ML-r2SCAN+rVV10 gives melt-quenched amorphous Ge₄₀Sb₃₁S₂₉ (remark: a learned potential made the glass) a formation energy of -0.02 eV/atom.

ML-r2SCAN+rVV10 gives melt-quenched amorphous (Ta₂O₅)₀.₆₄(La₂O₃)₀.₃₃(Nb₂O₅)₀.₀₃ (remark: a learned potential made the glass) a formation energy of -3.31 eV/atom.

ML-r2SCAN+rVV10 gives melt-quenched amorphous Al₂₅B₉C₄₆N₂₀ (density 2.898 g/cm³) (remark: a learned potential made the glass) a formation energy of -0.17 eV/atom.

ML-r2SCAN+rVV10 predicts that melt-quenched amorphous Ge₄Te₆₄Se₃₂ (remark: a learned potential made the glass) has a formation energy of 0.09 eV/atom.

ML-r2SCAN predicts that melt-quenched amorphous W₂₄Si₇B₆₉ (remark: a learned potential made the glass) has a formation energy of 0.04 eV/atom.

ML-r2SCAN+rVV10 predicts that melt-quenched amorphous (SiO₂)₀.₆₃(Al₂O₃)₀.₂₁₂(P₂O₅)₀.₁₅₈ (remark: a learned potential made the glass) has a formation energy of -2.88 eV/atom.

ML-r2SCAN+rVV10 predicts that amorphous Se41Hf25K17Al17 oxide (remark: a learned potential made the glass) has a formation energy of -2.31 eV/atom.

ML-r2SCAN predicts that a-Co₇₀Hf₇B₂₃ (remark: a learned potential made the glass) has a formation energy of -0.06 eV/atom.

ML-r2SCAN+rVV10 predicts that melt-quenched amorphous (HfO₂)₀.₆₆(ZrO₂)₀.₂₇(SiO₂)₀.₀₇ (remark: a learned potential made the glass) has a formation energy of -3.66 eV/atom.

ML-r2SCAN+rVV10 predicts that melt-quenched amorphous Hf₀.₅₇Zr₀.₄₃O₁.₆₈₇N₀.₂₀₉ (remark: a learned potential made the glass) has a formation energy of -3.46 eV/atom.

ML-r2SCAN+rVV10 predicts that amorphous Hf56W22Ti13Ge9 oxide (remark: a learned potential made the glass) has a formation energy of -3.07 eV/atom.

ML-r2SCAN+rVV10 gives melt-quenched amorphous (SiO₂)₀.₅₄₁(TeO₂)₀.₃₅₄(Al₂O₃)₀.₁₀₅ (remark: a learned potential made the glass) a formation energy of -2.39 eV/atom.

ML-r2SCAN predicts that melt-quenched amorphous W₄₅Ir₉Ta₅N₄₁ (remark: a learned potential made the glass) has a formation energy of -0.10 eV/atom.

ML-r2SCAN+rVV10 predicts that melt-quenched amorphous Zn₁₅Ge₅₆Te₂₉ (remark: a learned potential made the glass) has a formation energy of 0.03 eV/atom.

ML-r2SCAN+rVV10 gives melt-quenched amorphous La₀.₈B₀.₂O₀.₅₂₉N₀.₆₄₇ (remark: a learned potential made the glass) a formation energy of -2.35 eV/atom.

ML-r2SCAN+rVV10 gives melt-quenched amorphous Ge₃₈Se₄₇S₁₅ (remark: a learned potential made the glass) a formation energy of -0.20 eV/atom.

ML-r2SCAN predicts that a-Fe₉₃Hf₃B₄ (remark: a learned potential made the glass) has a formation energy of 0.10 eV/atom.

ML-r2SCAN+rVV10 gives a-Nb₅₂In₁₄Ge₁₇As₁₇ (remark: a learned potential made the glass) a formation energy of -0.24 eV/atom.

ML-r2SCAN+rVV10 predicts that melt-quenched amorphous (HfO₂)₀.₅₈₈(Al₂O₃)₀.₁₃(ZrO₂)₀.₁₄₇(GeO₂)₀.₁₃₆ (remark: a learned potential made the glass) has a formation energy of -3.37 eV/atom.

ML-r2SCAN+rVV10 gives melt-quenched amorphous Sn₁₈Ge₁₅Sb₄₃S₂₄ (remark: a learned potential made the glass) a formation energy of -0.06 eV/atom.

ML-r2SCAN predicts that amorphous La62Ti38 (remark: a learned potential made the glass) has a formation energy of 0.20 eV/atom.

ML-r2SCAN+rVV10 gives melt-quenched amorphous Ge₄₃Si₁₉Te₃₈ (remark: a learned potential made the glass) a formation energy of 0.10 eV/atom.

ML-r2SCAN+rVV10 predicts that amorphous Mg58Sb42 oxide (remark: a learned potential made the glass) has a formation energy of -2.26 eV/atom.

ML-r2SCAN+rVV10 predicts that melt-quenched amorphous (ZnO)₀.₆₂₁(Ga₂O₃)₀.₂₀₇(In₂O₃)₀.₁₇₂ (remark: a learned potential made the glass) has a formation energy of -1.76 eV/atom.

ML-r2SCAN+rVV10 predicts that amorphous Fe40Al38B22 oxynitride with 7% N (remark: a learned potential made the glass) has a formation energy of -2.50 eV/atom.

ML-r2SCAN+rVV10 predicts that melt-quenched amorphous (Bi₂O₃)₀.₄₂₄(TiO₂)₀.₄(Ta₂O₅)₀.₁₀₄(Y₂O₃)₀.₀₇₂ (remark: a learned potential made the glass) has a formation energy of -2.37 eV/atom.

ML-r2SCAN+rVV10 predicts that amorphous Ti66Ta34 oxide (remark: a learned potential made the glass) has a formation energy of -3.19 eV/atom.

ML-r2SCAN+rVV10 gives melt-quenched amorphous (Na₂O)₀.₄₁₅(In₂O₃)₀.₂₈(ZnO)₀.₃₀₅ (remark: a learned potential made the glass) a formation energy of -1.73 eV/atom.

ML-r2SCAN+rVV10 predicts that melt-quenched amorphous (CaO)₀.₇₁(Ta₂O₅)₀.₂₉ (remark: a learned potential made the glass) has a formation energy of -3.22 eV/atom.

ML-r2SCAN+rVV10 predicts that melt-quenched amorphous (Ta₂O₅)₀.₄₀₄(ZrO₂)₀.₅₂₉(Nb₂O₅)₀.₀₆₆ (remark: a learned potential made the glass) has a formation energy of -3.22 eV/atom.

ML-r2SCAN+rVV10 gives amorphous Ge8S85Te7 (remark: a learned potential made the glass) a formation energy of 0.03 eV/atom.

ML-r2SCAN gives melt-quenched amorphous Co₇₇Al₆P₉O₈ (remark: a learned potential made the glass) a formation energy of -0.18 eV/atom.